# A fitted model's guesses

* CrPd3 (Pm-3m, no. 221): ML-r²SCAN G 59 GPa
* melt-quenched amorphous Al-Si-Sc-O (cation ratio Al:Si:Sc = 43:35:22): ML-HSE (remark: a learned potential made the glass) estimated electronic band gap taking tail states into account 5.55 eV
* Hf2Ta2C2AsP (P3m1): ML-r²SCAN estimated VBM–CBM gap 0.00 eV
* EuPbI4(100) (P2/m, no. 10): ML-r²SCAN+rVV10 VBM depth below vacuum 4.18 eV
* ordered AgIn0.5Al0.5O2 (P-3m1, no. 164), N atom occupying an O lattice site (NO): ML-r²SCAN with HSE06 band edges (remark: further charges may be stable) acceptor level (0/-) above Ev 0.88 eV
* ordered W2.5Mo0.5Cr2(100) (P4/mmm, no. 123): ML-r²SCAN surface energy γ 3.53 J m-2
* Zr2Pt2Bi (P4/mbm, no. 127): ML-r²SCAN bulk modulus K 143 GPa
* ordered Ga0.25Al1.75O3 (R-3, no. 148), Ag interstitial (Ag_i): an ML model of the study of a defect (r²SCAN, against HSE06's band edges) (remark: further charges may be stable) defect formation energy at mid-gap under the most favorable growth conditions 7.96 eV
* Sm3NiGaS7 (P63, no. 173): ML-r²SCAN (remark: without LO-TO splitting) top zone-centre optical mode 391 1/cm
* melt-quenched amorphous silicon-arsenic-selenium (24 at.% Si, 36 at.% As and 40 at.% Se): ML-r²SCAN (remark: a learned potential made the glass) εs 8.2
* PbLu2O2(101) (I4/mmm, no. 139): ML-r²SCAN workfunction 3.47 eV
* melt-quenched amorphous GaGe3Se6: ML-r²SCAN (remark: a learned potential made the glass) εs 12.7
* melt-quenched amorphous Si-Mg-O (cation ratio Si:Mg = 63:37): an ML model of a learned potential density (d) 2.46 g/cc
* amorphous Ti41Se33Sc22La4 oxide: ML-r²SCAN (remark: a learned potential made the glass) per-atom formation energy -2.57 eV per atom
* Li2ScSbO4 (Pmn21, no. 31), neutral missing O atom (VO), at the O-rich extreme: ML-r²SCAN+U E_f 4.49 eV
* YTe (P-3m1, no. 164): ML-r²SCAN+rVV10 (remark: without LO-TO splitting) top zone-centre optical mode 173 1/cm